Surrogate-model predictions

Compound  Functional  Remark  Separation work [J m⁻²]
YbHg(100) (Pm-3m)/Mo3Te4(10-11) (R-3) junction  estimated r2SCAN+rVV10  -  2.28
I4/mcm Mo5Si3(100) on P6/mmm NbAu2(10-10)  estimated r2SCAN+rVV10  -  4.45
NdGa2(0001) (P6/mmm)/ZnTiO3(0001) (R-3) junction  estimated r2SCAN+rVV10  this method failed a lab check: work of separation  2.15
SrMg(111) (Pm-3m)/Rb2Te(111) (Fm-3m) junction  estimated r2SCAN+rVV10  this method failed a lab check: work of separation  0.53
HoMg(110) (Pm-3m)/SnO2(110) (P42/mnm) junction  estimated r2SCAN+rVV10  this method failed a lab check: work of separation  3.77
V2AlC(0001) (P63/mmc)/C(110) (Fd-3m) junction  estimated r2SCAN+rVV10  this method failed a lab check: work of separation  6.32
AgAuF4(112) (I4/mcm)/RbLuS2(0001) (R-3m) junction  estimated r2SCAN+rVV10  -  0.68
YIr2(111) (Fd-3m)/WC(10-10) (P-6m2) junction  estimated r2SCAN+rVV10  -  4.04
RuSi(100) (P213)/Cu2CdSiSe4(010) (Pmn21) junction  estimated r2SCAN+rVV10  -  1.28
BaTiO3(11-20) (R3m)/RbErS2(10-14) (R-3m) junction  estimated r2SCAN+rVV10  -  0.81
I4/mmm K2MgH4(001) on P4/nmm PbClF(001)  estimated r2SCAN+rVV10  -  0.33
Zr3Al3C5(0001) (P63/mmc)/Cs(111) (Im-3m) junction  estimated r2SCAN+rVV10  -  0.75